# Surrogate-model predictions for known or invented materials

Formula; Theory; Remark; Electron barrier [eV]
monolayer arsenene on Ta(111); ML-r²SCAN+rVV10 with HSE06 band edges; this method failed a lab check; 1.31
monolayer MoSSe (Se side down) on RhTe2; ML-r²SCAN+rVV10 with HSE06 band edges; this method failed a lab check; 1.19
In (001)–1L-WS2 interface; ML-r²SCAN+rVV10 with HSE06 band edges; this method failed a lab check; 0.48
ZrSiS–1L-PtS2 interface; ML-r²SCAN+rVV10 with HSE06 band edges; this method failed a lab check; 0.72
monolayer Sb2Te3 on TiTe2; ML-r²SCAN+rVV10 with HSE06 band edges; this method failed a lab check; 0.39
NiAl (110)–1L-Sb2Te3 interface; ML-r²SCAN+rVV10 with HSE06 band edges; this method failed a lab check; -0.26
monolayer MoTe2 on Ag(110); ML-r²SCAN+rVV10 with HSE06 band edges; this method failed a lab check; 0.40
ZrTe2–1L-PbI2 interface; ML-r²SCAN+rVV10 with HSE06 band edges; this method failed a lab check; 0.80